A fitted model's guesses for real and hypothetical materials (not calculations)

[ML-PBEsol] Bi₄Pd₃Ga₁₆(001) slab (space group P4/mmm): vacuum work function = 4.30 eV
[ML-r²SCAN+rVV10] amorphous In₀.₇₂Zn₀.₁₅Al₀.₁₃O₁.₄₃ (remark: a learned potential made the glass): ρ = 6.32 g/cm³